Surrogate-model predictions for known or invented materials

compound, space group, theory, spin polarization of the current [%]
Ti2NiGeSi, P4/mmm, ML-r²SCAN, -1
tetragonal PdFe9Ge2, P4/mmm, ML-r²SCAN, 70
monoclinic CoSi2P4, C2, ML-r²SCAN, 40
monoclinic Ba2Sr4VAg3Ge2, C2/m, ML-r²SCAN, -10
hexagonal Eu3Sc2Sn3, P63/mcm, ML-r²SCAN, 52
rhombohedral Hf3Ta3Nb4MoAu, R-3m, ML-r²SCAN, 5
monoclinic Mg2FeIr2, C2/m, ML-r²SCAN, 23
tetragonal MnPd5Au2, I4/mmm, ML-r²SCAN, 30